Output of a DFT surrogate:

## OsSiTe in P21/c, #14, (111) facet
ML-r2SCAN+rVV10 results
ionization potential: 4.90 eV

## Fe7Cd4Ge in P-1, #2
ML-DFT-r2SCAN results
shear modulus μ: 39.2 GPa

## GaSb/Hg0.5625Cd0.4375Se0.9375Te0.0625 on InAs(001)
ML-HSE06 + SOC results
remark: this method failed a lab check
valence band step from Hg0.5625Cd0.4375Se0.9375Te0.0625 to GaSb: 0.83 eV

## NbSb6O12 in R-3, #148
ML-DFT-r2SCAN results
estimated band gap: 0.00 eV

## NaReF8 in P4/nmm, #129
ML-DFT-r2SCAN results
formation energy per atom: -2.40 eV/atom

## Si0.95Y0.05O1.975 glass
an ML model of a learned potential results
density ρ: 2.30 g/cm^3

## YN2 in P4/nmm, (100) surface
ML-r2SCAN+rVV10 results
E_vac − EF: 2.59 eV

## ordered In0.5Ga0.5P in P-4m2, #115, zinc at the gallium position (ZnGa)
an ML model of the study of a defect (r2SCAN, against HSE06's band edges, with one trapped carrier's self-interaction removed) results
remark: further charges may be stable
ΔEf of the defect at midgap under optimal growth conditions for its formation: -0.11 eV

## In0.3125Ga0.6875As0.375Sb0.625/In0.375Al0.125Ga0.5As interface grown on InAs0.8125Sb0.1875(110)
ML-HSE06 + SOC results
remark: this method failed a lab check
valence band step from In0.375Al0.125Ga0.5As to In0.3125Ga0.6875As0.375Sb0.625: 0.30 eV

## SrHfO3(001) covered by Li(110)
ML-r2SCAN+rVV10 results
remark: this method failed a lab check
interface separation energy: 1.25 J/m^2

## NiInPaS3 in Cmcm, #63
ML-DD-RSH-CAM with spin-orbit coupling results
estimated band gap: 1.30 eV

## cubic LaSe(100) deposited on tetragonal Zr2Si(101)
ML-r2SCAN+rVV10 results
remark: this method failed a lab check
work of separation per unit area: 1.61 J/m^2